## CdF2(111)/BeS(110)
ML-r²SCAN+rVV10 with HSE06 band edges results
valence band discontinuity ΔEv (positive if higher in the film): -3.52 eV

## GeTe (space group P2_13)
ML-r²SCAN+rVV10 results
remark: without LO-TO splitting
maximum zone-center phonon frequency (no LO-TO splitting): 177 cm⁻¹

## MoOBr3 (space group P2_1/c)
ML-HSE06 results
predicted VBM–CBM gap: 2.02 eV

## MgZnHgTe3 (magnesium zinc mercury telluride) (space group Cc), zinc interstitial (Zn_i)
ML-r²SCAN+rVV10 with HSE06 band edges results
remark: further charges may be stable
(0/+) donor level above the valence band: 1.16 eV

## AlN(000-1) contacted by LaPt5
ML-r²SCAN with HSE06 band edges results
remark: this method failed a lab check
Schottky barrier Φn: 3.62 eV

## amorphous In2O3–Al2O3–BaO–SnO2 (46.4 mol% In2O3, 13.6 mol% Al2O3, 20.8 mol% BaO, 19.2 mol% SnO2)
ML-r²SCAN+rVV10 results
remark: a learned potential made the glass
formation energy: -2.17 eV/atom

## Ti(PO4)F (space group C2/c)
ML-r²SCAN+U results
effective mass of a hole (m*h): 4.1 m_e

## amorphous SnO2–ZnO–ZrO2 (83 mol% SnO2, 13 mol% ZnO, 4 mol% ZrO2)
ML-r²SCAN+rVV10 results
remark: a learned potential made the glass
formation energy: -1.80 eV/atom

## Ba9Ge11O30 (space group P1), (001) surface plane
ML-r²SCAN results
surface formation energy: 0.63 J m⁻²

## amorphous Si2Tb2O7 on 4H-SiC
ML-r²SCAN with hybrid band edges results
remark: a learned potential made the glass; this method failed a lab check; 4f levels left out
conduction band offset (insulator relative to the semiconductor): 1.59 eV

## Bi3ScSn2Se8 (bismuth scandium tin selenide) (space group C2/m)
ML-HSE06 + SOC results
effective mass of a hole (m*h): 0.41 m_e

## GaTlNa2Br2Cl4 (space group P-1)
ML-r²SCAN+rVV10 results
effective mass of a hole (m*h): 2.61 m_e

## CaHg2O2 (space group R-3m)
ML-r²SCAN results
high-frequency dielectric constant ε∞: 6.45

## Ba2Ta4Se3S5 (space group Pmc21), (100) surface
ML-r²SCAN+rVV10 results
surface formation energy: 0.86 J m⁻²

## Bi2Te2S (space group R-3m)
ML-r²SCAN+D4 results
isotope-pure κph at room temperature, averaged over directions (BTE, r2SCAN): 1.98 W/(m K)

## ZnAl4As4Se (space group Cmc21)
ML-r²SCAN results
bulk modulus B: 72 GPa

## β-Ga2O3/β-Al1.5Ga0.5O3 heterojunction, (010) orientation, at the in-plane lattice constant of β-Ga2O3
an ML model of a dielectric-dependent hybrid + SOC results
remark: this method failed a lab check
conduction band discontinuity ΔEc (positive if higher in the second layer): 1.46 eV

## In0.3125Ga0.6875N/Al0.125Ga0.875N heterojunction, (0001) orientation, at the in-plane lattice constant of GaN
ML-HSE06 + SOC results
remark: this method failed a lab check
conduction band discontinuity ΔEc (positive if higher in the second layer): 0.98 eV

## InAs/In0.375Al0.625As0.75P0.25 heterojunction, (001) orientation, at the in-plane lattice constant of In0.375Al0.625As
ML-HSE06 + SOC results
remark: this method failed a lab check
conduction band discontinuity ΔEc (positive if higher in the second layer): 0.99 eV

## Pd4La2Ge3Sb (space group P-4m2)
ML-r²SCAN results
predicted VBM–CBM gap: 0.00 eV

## amorphous SnO2–ZnO–Al2O3 (71.3 mol% SnO2, 22.3 mol% ZnO, 6.4 mol% Al2O3)
ML-r²SCAN+rVV10 results
remark: a learned potential made the glass
E: 127 GPa

## amorphous Al2O3–SiO2–B2O3–CaO (21.1 mol% Al2O3, 39.5 mol% SiO2, 15 mol% B2O3, 24.5 mol% CaO)
ML-r²SCAN results
remark: a learned potential made the glass
static dielectric constant ε0: 6.48

## Hg0.1875Zn0.5Mg0.3125S0.25Te0.75/Cd0.375Mg0.625S0.9375Se0.0625 heterojunction, (110) orientation, at the in-plane lattice constant of Ge
ML-HSE06 + SOC results
remark: this method failed a lab check
valence band discontinuity ΔEv (positive if higher in the first layer): 1.92 eV

## C7H9NO3 (space group P2_12_12_1)
ML-r²SCAN results
high-frequency dielectric constant ε∞: 2.61

## V4Ru5Ge (space group P4/mmm)
ML-r²SCAN results
bulk modulus B: 252 GPa

## BaS2 (barium sulfide) (space group C2/c), neutral sulfur monovacancy (V_S), S-rich regime
ML-r²SCAN+rVV10 results
defect formation energy: 0.93 eV

## CoSn2(110)/MgB4(100) interface
ML-r²SCAN+rVV10 with HSE06 band edges results
remark: this method failed a lab check
Schottky barrier Φn: 1.14 eV

## amorphous Al2O3–In2O3 (50 mol% Al2O3, 50 mol% In2O3)
ML-r²SCAN+rVV10 results
remark: a learned potential made the glass
formation energy: -2.49 eV/atom

## CuWO3 (copper tungsten oxide) (space group Cmmm)
ML-r²SCAN results
rigidity modulus: 51 GPa

## Cs2NaI3 (cesium sodium iodide) (space group P-3m1)
ML-r²SCAN+rVV10 results
effective mass of a hole (m*h): 2.88 m_e

## Zn2Ca4As2Po3 (space group P-3m1)
ML-HSE06 results
predicted VBM–CBM gap: 0.79 eV

## amorphous In0.6Ga0.4O1.5 on monolayer MoS2
ML-r²SCAN with hybrid band edges results
remark: a learned potential made the glass; this method failed a lab check
conduction band offset (insulator relative to the semiconductor): -0.62 eV